Neural-network predictions for real and hypothetical materials (not calculations).

| Crystal | Space group | Method | Birefringence at long wavelengths |
|---|---|---|---|
| Al$_2$O$_7$SrY$_2$ | No. 139 | ML-r2SCAN shifted to the HSE06 gap | 0.0206 |
| K3Mg10Np2V3O21 | P-3m1 | ML-r2SCAN shifted to the HSE06 gap | 0.065 |
| ordered Rb$_{3.5}$Li$_{1.5}$Ca$_2$CuH$_{10}$ | No. 1 | ML-r2SCAN shifted to the HSE06 gap | 0.0128 |
| AsBrCa$_2$S$_2$Sr$_2$ | No. 139 | ML-r2SCAN shifted to the HSE06 gap | 0.045 |
| BiIS | No. 62 | ML-r2SCAN shifted to the HSE06 gap+SOC | 0.40 |
| Ag$_3$Cl$_6$H$_2$Ta | No. 12 | ML-r2SCAN+rVV10 shifted to the HSE06 gap | 0.098 |
| GaCsP2OS6 | C2 | ML-r2SCAN+rVV10 shifted to the HSE06 gap | 0.179 |
| BiO$_6$RbSr$_3$ | No. 167 | ML-r2SCAN shifted to the HSE06 gap | 0.0217 |
| B$_2$BaS$_6$ | No. 64 | ML-r2SCAN+rVV10 shifted to the HSE06 gap | 0.143 |
| BaNpTiO6 | P-31c | ML-r2SCAN+U shifted to the HSE06 gap | 0.188 |
| B$_2$MoO$_6$Sn | No. 2 | ML-r2SCAN+U shifted to the HSE06 gap | 0.143 |
| Ge$_4$La$_{12}$Se$_{28}$Sn | No. 1 | ML-r2SCAN shifted to the HSE06 gap | 0.0216 |